Machine-learning estimates, not calculations

crystal & space group & case & theory & remark & result \\
\hline
CaF2 & Fm-3m & Zr substituting for Ca directly beside an extra F atom between lattice sites & ML-estimated HSE06 & - & energy gain upon Zr_Ca(+2) + F_i(0) → Zr_Ca–F_i(+2) 0.1 eV \\
tetragonal SrTiO3 & - & nearest-neighbour pair of substitutional B on the Ti site and the Co_i defect & ML-predicted HSE06 & shallow levels aren't counted & position of the +2/+1 level above the VBM 1.15 eV \\
zinc-blende InP & - & C at an interstitial site in the first coordination shell of In at an interstitial site & ML-HSE06 & shallow levels aren't counted & ε(+2/+1) above the valence band maximum 0.54 eV \\
hafnon, HfSiO4 & - & substitutional chlorine on the oxygen sublattice next to molybdenum in place of one silicon atom & ML-estimated HSE06 & - & binding energy for Cl_O(+1) + Mo_Si(-1) → Cl_O–Mo_Si(0) 1.22 eV \\
SiGe & F-43m & vanadium migration by the interstitial mechanism, ordered zinc-blende, charge +2 & estimated DFT-HSE06 & - & migration barrier 1.47 eV \\
Hf0.5Zr0.5O2 in hafnia's polar orthorhombic form, with Hf and Zr in alternate (001) planes & - & first-neighbour pair formed by the Sr-on-Hf substitution and a single Mn atom replacing Zr & ML-predicted HSE06 & shallow levels aren't counted & 0/-1 ionization level above the VBM 1.42 eV \\
α-Ge & - & Te on Ge's site next to Te on Ge's site & estimated HSE06 & - & equilibrium binding energy at the valence band's top -1.63 eV \\
ZrSiO4 & I41/amd & Te hopping via vacancies, zircon-type, on O's site, paired with a vacancy of O, charge +2 & ML-r2SCAN & - & migration barrier 3.05 eV \\
wurtzite ZnO & - & Lu on Zn's site next to Sn on Zn's site & ML-HSE06 & - & neutral complex dissociation energy 0.04 eV \\
α-quartz SiO2 & P3221 & extra, interstitial Be atom beside Be substituting for Si & ML-HSE06 & shallow levels aren't counted & +1/0 level, VBM-referenced 2.42 eV \\
A-type La2O3 & - & one C atom in place of a host O atom directly beside substitutional Ti on the La site & estimated HSE06 & - & reaction energy gain for C_O(+2) + Ti_La(+1) → C_O–Ti_La(+3) 1.42 eV \\
crystalline InGaZnO4, with Ga and Zn ordered in rows & - & complex of the Ca_Ga substitutional defect and a vacancy left by a missing O atom at nearest-neighbour separation & surrogate HSE06 & - & binding energy, neutral complex from neutral partners 2.62 eV \\
ZrO2 & - & Zn(i) carrying total charge +2, tetragonal & surrogate r2SCAN & - & activation energy for migration 1.73 eV \\
zinc-blende GaAs & F-43m & Sn occupying one Ga site and the K_Ga substitutional defect side by side & ML-HSE06 & - & binding energy in the neutral charge state 1.28 eV \\
β-Ga2O3 & - & Cu substituting for Ga next to F in place of one O atom & estimated HSE06 & shallow levels aren't counted & ε(0/-1) measured down from the conduction band edge 1.79 eV \\
wurtzite GaN & - & Ca on the Ga sublattice in the first coordination shell of an extra N atom between lattice sites & estimated HSE06 & - & binding energy (positive if they attract) (Ca_Ga(0) + N_i(+2) → Ca_Ga–N_i(+2)) 1.92 eV \\